Estimated by a model fitted to DFT

The C-Ta pair (C_Zr–Ta_Hf) in ordered Hf0.5Zr0.5O2 in Pc, #7 (ordered alloy) was studied in ML-predicted DFT-HSE06 (remark: shallow levels aren't counted), where its E_CBM - E(+3/+4) equals 5.13 eV.

F on O's site next to interstitial Be in bixbyite In2O3 in Ia-3 was studied in ML-predicted DFT-HSE06, where its E_b for E_F at the CBM (positive if bound) equals -0.74 eV.

Within surrogate DFT-HSE06, Lu on Si's site next to Se on O's site in α-quartz SiO2 in P3221 is found to have an E_b for (Lu_Si–Se_O)^+1 formed from Lu_Si^0 + Se_O^+1 (positive if bound) of 3.06 eV.

Within ML-estimated DFT-HSE06, the In-P pair (In_Al–P_O) in θ-alumina in C2/m, #12 (remark: shallow levels aren't counted) is found to have an E(−1/0) - E_VBM of 3.06 eV.

Within surrogate DFT-HSE06, Be hopping between interstitial positions in bulk 2H-tungsten disulfide in P6_3/mmc, #194 (charge state 0) is found to have a migration barrier of 0.86 eV.

Ru hopping between interstitial positions in wurtzite gallium nitride in P6_3mc, #186 (charge state +4) was studied in ML-DFT-r2SCAN, where its migration barrier equals 2.24 eV.

The Ge-Hf pair (Ge_C–Hf_C) in C (carbon) in Fd-3m, #227 was studied in surrogate DFT-HSE06 (remark: shallow levels aren't counted), where its E(0/+1) - E_VBM equals 2.23 eV.

Br hopping between interstitial positions in hexagonal lanthanum oxide in P-3m1, #164 (charge state +1) was studied in estimated DFT-r2SCAN, where its migration barrier equals 0.96 eV.